Surrogate-model predictions

Calculations on a nearest-neighbor pair of sodium substituting for hafnium and aluminum replacing a hafnium atom in monoclinic HfO2 with surrogate HSE06 yield a neutral-state association energy of 1.46 eV.
With surrogate HSE06, we obtain for one P atom in place of a host C atom and the Ge-on-C substitution side by side in 4H-SiC (P63mc) a binding energy associated with Ge_C(0) + P_C(+1) → Ge_C–P_C(+1) of -0.13 eV.